Values estimated by a neural network for possibly hypothetical materials (not first-principles results)

| compound | functional | unrelaxed work of separation [J/m²] |
|---|---|---|
| monolayer Bi2Se3 on MoSi2(110) | ML-r2SCAN+rVV10 | 1.21 |